Predictions of a model fitted to DFT for real and hypothetical materials (not calculations):

formula & space group & system & theory & remark & result \\
\hline
CdZnGe2P4 & I-4 & N on Ge's site & ML-r2SCAN with HSE06 band edges & further charges may be stable & (0/−) charge transition level above the VBM 1.18 eV \\
a-B₀.₅₄Si₀.₄₆O₁.₀₅₃N₀.₄₅₁ & - & - & ML-r2SCAN+rVV10 & a learned potential made the glass & gravimetric density 2.15 g/cm³ \\
ZnPt & Cmcm, no. 63 & (111) facet & ML-r2SCAN & - & E_surf 1.38 J/m2 \\
Pnma TlF3(010) on I4/mmm Na2HgO2(001) & - & - & ML-r2SCAN+rVV10 with HSE06 band edges & - & VBO (film − the substrate) -3.23 eV \\
Y₃AsP₂ & P-3m1, no. 164 & (0001) facet & ML-r2SCAN & - & WF 3.56 eV \\
amorphous Nb₀.₇Al₀.₃O₂.₂ on an InGaAs₂ substrate & - & - & ML-r2SCAN with hybrid band edges & a learned potential made the glass; this method failed a lab check & conduction band offset (barrier for electrons) 1.75 eV \\
ReB₂(11−20)–Al₃Sc(111) interface & - & - & ML-r2SCAN+rVV10 & this method failed a lab check & work of separation 4.10 J/m2 \\
RbAsPdPb₃S₁₀ & P-1, no. 2 & S_{Pd} & ML-HSE06 & further charges may be stable & (+/0) charge transition level above the VBM 0.51 eV \\